{"formula": "tetragonal Fe8O5N", "sg": "P4/mmm", "xc": "ML-DFT (PBEsol)", "predicted Eg [eV]": 0.00}
{"formula": "Rh5Si4", "sg": "P21/m", "case": "(201) surface", "xc": "ML-r2SCAN meta-GGA", "specific surface energy [J/m2]": 1.87}
{"formula": "tetragonal zirconium tungsten silicide Zr4WSi3(111) surface", "sg": "I4/mcm", "xc": "ML-r2SCAN meta-GGA", "E_vac − EF [eV]": 3.84}
{"formula": "rhombohedral silver erbium sulfide AgErS2", "sg": "R-3m", "xc": "ML-r²SCAN and r²SCAN+rVV10", "static dielectric constant κ": 14.0}
{"formula": "rhombohedral YCd2AsSe2", "sg": "R3m", "xc": "ML-r²SCAN+rVV10", "remark": "without LO-TO splitting", "ω_max(Γ) [cm-1]": 219}
{"formula": "rhombohedral strontium tungsten boride Sr2WB", "sg": "R3m", "xc": "ML-r2SCAN meta-GGA", "compression modulus [GPa]": 39.8}
{"formula": "glassy SnGaLaOx (Sn:Ga:La = 75:21:4)", "xc": "ML-r2SCAN meta-GGA", "remark": "a learned potential made the glass", "dielectric constant κ (static)": 14.4}
{"formula": "Sc4SeS4", "sg": "P-1", "case": "(1-10) surface", "xc": "ML-r²SCAN+rVV10", "E_vac − EF [eV]": 3.41}
{"formula": "β-Ga2O3 (001) covered by MoN", "xc": "ML-r²SCAN with HSE06 band edges", "remark": "this method failed a lab check", "n-type Schottky barrier [eV]": 0.36}
{"formula": "cubic La2TaCu6Ni3Ge6", "sg": "F-43m", "xc": "ML-r²SCAN+rVV10", "shear modulus [GPa]": 54}
{"formula": "MgAl2Se4", "sg": "I-4", "xc": "ML-r2SCAN meta-GGA", "r2SCAN electronic dielectric constant": 4.92}
{"formula": "monoclinic Sr2LaIn4Ag3Au9(40-1) surface", "sg": "C2/m", "xc": "ML-r2SCAN meta-GGA", "specific surface energy [J/m2]": 0.77}
{"formula": "Fm-3m KCl(100) on Pnma BaI2(001)", "xc": "ML-r²SCAN+rVV10 with HSE06 band edges", "band offset VBM(KCl) − VBM(BaI2) [eV]": -2.06}
{"formula": "tetragonal BiSb2As", "sg": "P4mm", "xc": "ML-HSE06 hybrid DFT", "predicted Eg [eV]": 0.00}
{"formula": "largely disordered Pb3Ir gate on HfSiO4, with 2 O/nm² at the interface", "xc": "ML-r2SCAN meta-GGA", "remark": "a learned potential made the glass; this method failed a lab check", "gate electrode EWF [eV]": 4.60}
{"formula": "tetragonal strontium nickel gold phosphide SrNiAuP2", "sg": "I-4m2", "xc": "ML-r2SCAN meta-GGA", "predicted Eg [eV]": 0.00}